None of the values below was calculated or measured; each is a machine-learned estimate of what the named method would yield. Some random noise has been added.

In the ML-predicted r2SCAN description of Au at an interstitial site placed at the amorphous Zn0.7Zr0.3O1.3-on-Si(001) interface (remark: an idealized interface; a learned potential made the glass), the segregation energy per dopant atom is about -2.1 eV.
Entry for the Rh/Ge(001) interface with the Mn_i defect (remark: an idealized interface): ML-predicted r2SCAN segregation energy (negative when the best interface site is more stable than a site inside the semiconductor) = about -3.3 eV.
The value we adopt for the ML-predicted r2SCAN dopant segregation energy of one Ge atom in place of a host Si atom at the amorphous Hf2La2O7/Si(001) interface (remark: an idealized interface; a learned potential made the glass) is 0.0 eV.
The ML-predicted r2SCAN data give the dopant segregation energy (positive if the dopant prefers the semiconductor interior to every interface site) for an extra H atom between lattice sites at the interface between WSi2 and Ge(001) (remark: an idealized interface) as -1.2 eV.
At the ML-predicted r2SCAN level, the segregation energy (minimum dopant energy over interface sites minus its energy within the semiconductor) for the Ag_i defect at the Si(111) face beneath a layer of La4Rh3 (remark: an idealized interface) is -2.1 eV.
Here the minimum segregation energy (interface minus semiconductor interior, at the most favourable site) for one Mo atom in an interstitial position at the buried interface of VGe2 (CrSi2 type)-covered Si(001) (remark: an idealized interface) is given by ML-predicted r2SCAN as about -1.07 eV.
The entry for substitutional B at the interface that Ge(111) forms with YC2 (relaxed from COD 1532420) (remark: an idealized interface) records the ML-predicted r2SCAN interface segregation energy (lowest-energy interface site minus semiconductor bulk site) as -0.21 eV.
Next is B on the Si sublattice at the boundary between Si(111) and a film of YTe (remark: an idealized interface), where ML-predicted r2SCAN puts the segregation energy (final minus initial energy as the dopant leaves the semiconductor interior for the best interface site) at -0.6 eV.
Within ML-predicted r2SCAN, the segregation energy per atom (most stable interface position minus a position inside the semiconductor) for the Al interstitial at the interface that Si(111) forms with ReSi (remark: an idealized interface) comes to about -2.0 eV.
